Neural-network predictions for possibly hypothetical materials (not calculations):

BiTi8O7(010) on top of BaCu2S2(100) by ML-r²SCAN+rVV10 with HSE06 band edges (remark: this method failed a lab check) → electron barrier 0.9 eV
NaIn2PSe2 (I-4m2) by ML-r²SCAN+rVV10 → mean electron effective mass 0.15 m_e
CaTa2O6 (Pnma), (100) surface, from the bulk band edges by ML-DFT-r2SCAN → ionization energy 7.6 eV
crystalline AlNb/a-HfO2 interface, interfacial oxygen 2 nm⁻² by ML-DFT-r2SCAN (remark: a learned potential made the glass; this method failed a lab check) → effective work function 3.8 eV
LiBiSI2 (P3m1) by ML-r²SCAN+D4 → predicted band gap 2.0 eV
Y4GaGeTe2 (P2/m), (121) surface by ML-r²SCAN+rVV10 → surface energy 0.8 J/m2
Mg4CoTe4S (I-4) by ML-r²SCAN+rVV10 (remark: without LO-TO splitting) → highest zone-center phonon frequency 318 cm-1
Na4Lu(GeO3)3F (Cc) by ML-DFT-HSE06 → predicted band gap 5.2 eV
Mg2La/Si(110) by ML-r²SCAN with HSE06 band edges (remark: this method failed a lab check) → electron barrier 0.4 eV
TiSn7O16 (Cmmm) by ML-DFT-HSE06 → predicted band gap 3.4 eV
GaN/GaN interface, strained to GaN (0001) by ML-HSE06 + spin-orbit coupling (remark: this method failed a lab check) → electron barrier from the first layer into the second 0.0 eV
Ba2Zr2Zn3Fe2 (P-6m2) by ML-DFT-r2SCAN → plasma frequency 2.3 eV
ordered Cs0.25Li0.75I (Cmcm) by ML-DFT-r2SCAN → hole mass 1.6 m_e
BaSrMg2S5 (Imma) by ML-r²SCAN+rVV10 → bulk modulus 52 GPa
Rb6V2Ni6O3F21 (P21) by ML-r²SCAN+U → hole mass 22 m_e
ZnWSiN4 (P21), (010) surface by ML-DFT-r2SCAN → surface energy 1.5 J/m2
Rb3Ba2PaS6 (C2/m) by ML-r²SCAN+rVV10 → hole mass 3 m_e
Ga0.5In0.5As/MgSe interface, strained to Cd0.625Mg0.375S (110) by ML-HSE06 + spin-orbit coupling (remark: this method failed a lab check) → electron barrier from the first layer into the second 0.9 eV
Pt3Al2 (P63/mmc), (0001) surface by ML-DFT-r2SCAN → adsorption energy of S by r2SCAN -0.8 eV
amorphous B-P-La-Ca-O (cation ratio B:P:La:Ca = 48:27:13:12) by ML-r²SCAN+rVV10 (remark: a learned potential made the glass) → density 3.1 g/cm³
Sn2ZrTiO6 (P4mm) by ML-DFT-HSE06 (remark: without LO-TO splitting) → highest zone-center phonon frequency 807 cm-1
BiGaF6 (R-3), (11-20) surface, from the bulk band edges by ML-DFT-r2SCAN → ionization energy 8.9 eV
Ag2MgSiSe4 (I-4) by ML-r²SCAN+rVV10 → hole mass 1.3 m_e
Sc2Nb2Fe7Si (P3m1), (0001) surface by ML-DFT-r2SCAN → adsorption energy of S by r2SCAN -3.2 eV